Output of a DFT surrogate

- ZrSiTe–1L-PbI₂ interface: ML-r2SCAN+rVV10 with HSE06 band edges (remark: this method failed a lab check) Φ_Bn 0.7 eV
- glassy Al₀.₄Si₀.₃₈B₀.₂₂O₁.₄₅N₀.₁₆: ML-r2SCAN+rVV10 (remark: a learned potential made the glass) gravimetric density 2.5 g cm⁻³
- CdZnS₂ in P4̄m2, N_S center: an ML model of the study of a defect (r2SCAN, against HSE06's band edges, with one trapped carrier's self-interaction removed) (remark: further charges may be stable) defect formation energy E_f (E_F at midgap, most favorable chemical potentials) 2.5 eV
- KBa₈Pd₈P₈ in P3̄m1: ML-r2SCAN+rVV10 predicted bandgap energy 0.0 eV
- RhGe on N-terminated diamond(111): ML-r²SCAN interface energy E_int 4.8 J/m2
- Fe₁₈Ge₇Si₂ in R3m: ML-r²SCAN rigidity modulus 56 GPa
- nickel containing dissolved ruthenium at 750 kelvin: ML-r²SCAN Gibbs free energy of grain boundary segregation -0.2 eV
- Na₂LiVF₆ in P2₁/c: ML-r2SCAN+U conduction-band effective mass 43 m_0
- monoclinic HfZrO₄ (001) [ferroelectric hafnia (100)] with an orthorhombic PtSi (011) overlayer: ML-r2SCAN+rVV10 with HSE06 band edges (remark: this method failed a lab check) Φ_Bn 1.2 eV
- Mn₈Sb₇TeP₃S₂₁(101) surface in Pm: ML-r2SCAN+rVV10 ionization potential 5.2 eV
- Au₂CSe in Amm2: ML-r²SCAN direction-averaged coefficient of linear thermal expansion (CLTE) at 300 K 8 ppm/K
- La₄Yb₃ZrAg₂ in P3̄m1: ML-r²SCAN predicted bandgap energy 0.0 eV
- glassy SrO-doped SiO₂ (22 mol% SrO): ML-r²SCAN (remark: a learned potential made the glass) predicted gap with tail states 4.3 eV
- TlPbCdBr₅ in P2₁/c: ML-r2SCAN+rVV10 bulk modulus K 21 GPa
- HfS₃ in P2₁/m, Ba_S center: ML-DD-RSH-CAM (remark: further charges may be stable) (-1/0) charge transition level above the VBM 2.0 eV
- Li₂CaGeO₄ in I4̄2m, La_Ca center, in the growth environment that most promotes this defect: ML-r2SCAN with HSE06 band edges (remark: further charges may be stable) formation energy (E_F = E_g/2) -0.3 eV